# Properties predicted by machine learning for real and hypothetical materials (not simulated directly)

| formula | method | remark | electron barrier [eV] |
|---|---|---|---|
| amorphous Zr0.6Y0.4O1.8 on InAs | ML-r2SCAN with hybrid band edges | a learned potential made the glass; this method failed a lab check | 3.1 |
| a-TaO1.82N0.45 on a GaN substrate | ML-r2SCAN with hybrid band edges | a learned potential made the glass; this method failed a lab check | 0.8 |
| amorphous Hf0.6Y0.4O1.8 on monolayer MoS2 | ML-r2SCAN with hybrid band edges | a learned potential made the glass; this method failed a lab check | 3.0 |
| a-Si0.8Zn0.2O1.8 on a monolayer WS2 substrate | ML-r2SCAN with hybrid band edges | a learned potential made the glass; this method failed a lab check | 1.9 |
| a-Al0.8Si0.2O0.97N0.42 on a GaN substrate | ML-r2SCAN with hybrid band edges | a learned potential made the glass; this method failed a lab check | 2.4 |
| amorphous Al0.8Mg0.2O1.9 on 4H-SiC | ML-r2SCAN with hybrid band edges | a learned potential made the glass; this method failed a lab check | 1.0 |
| a-Hf0.7Tb0.3O1.85 on a SiGe3 substrate | ML-r2SCAN with hybrid band edges | a learned potential made the glass; this method failed a lab check; 4f levels left out | 2.4 |
| a-Si0.6Sr0.4O0.97N0.42 on an InP substrate | ML-r2SCAN with hybrid band edges | a learned potential made the glass; this method failed a lab check | 2.9 |
| a-Al0.9Ho0.1O1.5 on a 4H-SiC substrate | ML-r2SCAN with hybrid band edges | a learned potential made the glass; this method failed a lab check; 4f levels left out | 0.9 |
| a-Hf0.9P0.1O2.05 on a SiGe substrate | ML-r2SCAN with hybrid band edges | a learned potential made the glass; this method failed a lab check | 2.2 |
| a-Ge0.7Er0.3O1.85 on a 4H-SiC substrate | ML-r2SCAN with hybrid band edges | a learned potential made the glass; this method failed a lab check; 4f levels left out | 0.1 |
| amorphous LaNbO4 on monolayer MoTe2 | ML-r2SCAN with hybrid band edges | a learned potential made the glass; this method failed a lab check | 1.6 |
| a-AlSmO3 on an InP substrate | ML-r2SCAN with hybrid band edges | a learned potential made the glass; this method failed a lab check; 4f levels left out | 2.7 |
| a-Ba0.8Ge0.2O1.2 on a 4H-SiC substrate | ML-r2SCAN with hybrid band edges | a learned potential made the glass; this method failed a lab check | -0.1 |
| a-Tm2Hf2O7 on an AlGaAs2 substrate | ML-r2SCAN with hybrid band edges | a learned potential made the glass; this method failed a lab check; 4f levels left out | 1.4 |
| a-Sc0.7Y0.3O0.91N0.39 on an InGaP2 substrate | ML-r2SCAN with hybrid band edges | a learned potential made the glass; this method failed a lab check | 1.4 |
| a-AlScO3 on a Si3Ge substrate | ML-r2SCAN with hybrid band edges | a learned potential made the glass; this method failed a lab check | 2.0 |
| a-Al0.5Ta0.5O1.45N0.36 on a monolayer MoTe2 substrate | ML-r2SCAN with hybrid band edges | a learned potential made the glass; this method failed a lab check | 0.7 |
| a-Y0.7Si0.3O1.41N0.16 on a monolayer WSe2 substrate | ML-r2SCAN with hybrid band edges | a learned potential made the glass; this method failed a lab check | 2.5 |
| a-Ta0.9B0.1O2.4 on a Si substrate | ML-r2SCAN with hybrid band edges | a learned potential made the glass; this method failed a lab check | 0.6 |
| amorphous Si0.7Sn0.3O2 on GaP | ML-r2SCAN with hybrid band edges | a learned potential made the glass; this method failed a lab check | 0.8 |
| a-Zr0.7Ba0.3O1.24N0.31 on a GaN substrate | ML-r2SCAN with hybrid band edges | a learned potential made the glass; this method failed a lab check | 1.4 |
| a-Si0.6Ba0.4O1.6 on a GaN substrate | ML-r2SCAN with hybrid band edges | a learned potential made the glass; this method failed a lab check | 2.6 |
| amorphous TiO2 on Ga2AsP | ML-r2SCAN with hybrid band edges | a learned potential made the glass; this method failed a lab check | 0.1 |